ML-r²SCAN with HSE06's shift predicts that Sn0.46Sb0.54 glass (remark: a learned potential made the glass; this method failed a lab check) has a predicted optical band gap (Tauc) of 0.27 eV.
ML-r2SCAN gives ScRu6Sn6 (P6/mmm) a G of 81 GPa.
ML-r2SCAN predicts that La4Ga16FeGe7Rh4 (P4/mmm) has a G of 44.8 GPa.
ML-r2SCAN predicts that Sb3Al on amorphous Al2O3 with 2 O/nm² between them (remark: a learned potential made the glass; this method failed a lab check) has an effective work function (EWF) of 4.28 eV.
ML-r²SCAN+rVV10 gives Si0.28As0.22Se0.5 glass (remark: a learned potential made the glass) a ρ of 3.55 g/cc.
ML-HSE06 gives a W dopant on a H site in C6H14O5 (P21) (remark: further charges may be stable) a (0/-) CTL above the VBM of 4.92 eV.
ML-r²SCAN with HSE06 band edges gives Zr on Y's site in YSeF (P21/m) (in the growth that favours it most) (remark: further charges may be stable) a formation energy ΔEf with the Fermi level at the center of the bandgap of 0.14 eV.
ML-r²SCANh gives LiAlAs2 (P-421m) (remark: without LO-TO splitting) a highest Γ-point phonon frequency of 400 cm⁻¹.
ML-HSE06 + spin-orbit coupling predicts that the GaP1−xSbx (x = 0.0625)–Si1−xGex (x = 0.53125) heterointerface grown on GaAs(110) (remark: this method failed a lab check) has a valence-band offset (first layer minus the second layer) of -0.40 eV.
ML-r²SCAN+rVV10 predicts that bilayer RhBr3 (remark: this method failed a lab check) has a separation work of 0.227 J/m2.
ML-r²SCAN+rVV10 gives amorphous Si65Y21Ca14 oxynitride with 20% N (remark: a learned potential made the glass) a ρ of 3.27 g/cc.
ML-r²SCAN+rVV10 gives CsInP2Se4S3 (C2) a hole mass of 2.03 mₑ.
ML-r2SCAN predicts that a RhTi/a-Al2O3 stack, interfacial oxygen 7 nm⁻² (remark: a learned potential made the glass; this method failed a lab check) has an effective work function (EWF) of 4.62 eV.
ML-r2SCAN gives the Zr2VOs2(211) surface (P4/mbm) a specific surface energy of 2.32 J/m2.
ML-HSE06+D3 predicts that MgSbSe2Cl (P21/m) (remark: without LO-TO splitting) has a highest Γ-point phonon frequency of 333 cm⁻¹.
ML-r2SCAN gives the (011) surface of CsHgSnSe3 (P21/c) a VBM depth below vacuum of 4.62 eV.